Surrogate-model predictions

surrogate r²SCAN+rVV10 gives cubic MgAu(111) deposited on trigonal Ta<sub>2</sub>C(10-10) an interface separation energy of 3.39 J m⁻².
surrogate r²SCAN+rVV10 gives cubic Ag(100) deposited on cubic NdZn(110) an interface separation energy of 2.06 J m⁻².
surrogate r²SCAN+rVV10 predicts that hexagonal Ru(10-10) deposited on tetragonal TiGa<sub>3</sub>(112) has an interface separation energy of 4.33 J m⁻².
surrogate r²SCAN+rVV10 gives Pmmn Ag3Sn(100) on Fm-3m Cu(110) an interface separation energy of 2.43 J m⁻².
surrogate r²SCAN+rVV10 gives monoclinic Ta<sub>6</sub>S(100) deposited on cubic SnF<sub>3</sub>(110) (remark: this method failed a lab check: work of separation) an interface separation energy of 2.24 J m⁻².
surrogate r²SCAN+rVV10 predicts that cubic AlP(111)A deposited on cubic CaF<sub>2</sub>(111) has an interface separation energy of 1.14 J m⁻².
surrogate r²SCAN+rVV10 gives cubic Ba<sub>2</sub>MgWO<sub>6</sub>(110) deposited on cubic BP(110) an interface separation energy of 1.32 J m⁻².
surrogate r²SCAN+rVV10 gives hexagonal Mo<sub>2</sub>GaC(0001) deposited on hexagonal Ti<sub>3</sub>Al(10-10) an interface separation energy of 4.92 J m⁻².
surrogate r²SCAN+rVV10 predicts that cubic ScPd<sub>3</sub>(111) deposited on cubic Co<sub>2</sub>FeGa(100) has an interface separation energy of 3.47 J m⁻².
surrogate r²SCAN+rVV10 predicts that hexagonal NdGa<sub>2</sub>(10-12) deposited on cubic Ca(110) has an interface separation energy of 1.76 J m⁻².
surrogate r²SCAN+rVV10 gives tetragonal WO<sub>3</sub>(001) deposited on orthorhombic BaNb<sub>2</sub>O<sub>6</sub>(001) an interface separation energy of 0.42 J m⁻².
surrogate r²SCAN+rVV10 gives monoclinic Ni<sub>3</sub>Sn<sub>4</sub>(001) deposited on tetragonal MnGa(001) an interface separation energy of 3.39 J m⁻².
surrogate r²SCAN+rVV10 gives TiO<sub>2</sub>(101) (P4<sub>2</sub>/mnm) deposited on tetragonal KAgO(110) an interface separation energy of 0.82 J m⁻².
surrogate r²SCAN+rVV10 predicts that the La(111)/RuO<sub>2</sub>(110) interface (remark: this method has passed no lab check, and failed one on pairs that react) has a work of interfacial separation per unit area of 4.7 J m⁻².
surrogate r²SCAN+rVV10 gives tetragonal Pb<sub>2</sub>ZrTiO<sub>6</sub>(110) [perovskite (100)] deposited on rhombohedral RbErO<sub>2</sub>(0001) an interface separation energy of 0.41 J m⁻².
surrogate r²SCAN+rVV10 predicts that orthorhombic YCuS<sub>2</sub>(100) deposited on cubic HfPdSn(100) has an interface separation energy of 1.2 J m⁻².
surrogate r²SCAN+rVV10 predicts that cubic LaPd<sub>3</sub>(100) deposited on cubic CsPbCl<sub>3</sub>(100) (remark: this method failed a lab check: work of separation) has an interface separation energy of 1.26 J m⁻².
surrogate r²SCAN+rVV10 predicts that Pm-3n V3Sn(110) on R-3m Pt3Te4(0001) has an interface separation energy of 2.97 J m⁻².
surrogate r²SCAN+rVV10 gives W(100) (Pm-3n) deposited on orthorhombic CaSO<sub>4</sub>(010) (remark: this method failed a lab check: work of separation) an interface separation energy of 0.87 J m⁻².
surrogate r²SCAN+rVV10 predicts that P63/mmc C(0001) on Pnnm CuSe2(101) has an interface separation energy of 0.29 J m⁻².
surrogate r²SCAN+rVV10 gives rhombohedral Bi(0001) deposited on cubic TbMg(110) an interface separation energy of 1.44 J m⁻².
surrogate r²SCAN+rVV10 gives orthorhombic PtSi(101) deposited on cubic SrF<sub>2</sub>(111) (remark: this method failed a lab check: work of separation) an interface separation energy of 0.56 J m⁻².
surrogate r²SCAN+rVV10 gives Im-3m Nb(110) on Cmcm ZrSi2(021) an interface separation energy of 3.65 J m⁻².
surrogate r²SCAN+rVV10 gives the Mg(0001)/NaCl(110) interface (remark: this method failed a lab check: a work of adhesion's change between two substrates) a work of interfacial separation per unit area of 0.33 J m⁻².
surrogate r²SCAN+rVV10 gives tetragonal MoO<sub>2</sub>(101) deposited on rhombohedral Bi(01-12) an interface separation energy of 0.89 J m⁻².
surrogate r²SCAN+rVV10 predicts that the Tl(0001)/NaCl(001) interface (remark: this method failed a lab check: a work of adhesion's change between two substrates) has a work of interfacial separation per unit area of 0.3 J m⁻².
surrogate r²SCAN+rVV10 predicts that the Ru(0001)/ZnAl<sub>2</sub>O<sub>4</sub>(001) interface (remark: this method failed a lab check: a work of adhesion's change between two substrates) has a work of interfacial separation per unit area of 1.26 J m⁻².
surrogate r²SCAN+rVV10 gives cubic HoHg(110) deposited on cubic Si(110) (remark: this method failed a lab check: work of separation) an interface separation energy of 2.7 J m⁻².
surrogate r²SCAN+rVV10 gives cubic Ti<sub>3</sub>AlC(100) deposited on cubic PrHg(100) an interface separation energy of 2.43 J m⁻².
surrogate r²SCAN+rVV10 gives cubic Ir(111) deposited on orthorhombic Co<sub>2</sub>Si(001) an interface separation energy of 4.86 J m⁻².
surrogate r²SCAN+rVV10 predicts that hexagonal ZrTe(10-11) deposited on trigonal Co<sub>2</sub>AlSi<sub>2</sub>(0001) has an interface separation energy of 2.82 J m⁻².
surrogate r²SCAN+rVV10 predicts that the NiAl(110)/MoB<sub>2</sub>(01−12) interface (remark: this method has passed no lab check, and failed one on pairs that react) has a work of interfacial separation per unit area of 3.01 J m⁻².